Estimates, from a fitted model

Columns: ML-estimated energy gap [electron volts]; ML-estimated Debye temperature [K]
RbNiI3 (P6_3/mmc): 1.5, 119
YTiAgS4: 1.0, 273
La1.99Yb0.01O2S: 4.5, 365
Cu0.02Pd0.98Br2: 1.8, 129
LiNbCuO4: 2.5, 485
SnSe0.87O0.004S0.096I0.03: 0.9, 187
Y2InGaO6: 4.2, 469
MnP0.6Zr0.4S3: 2.3, 267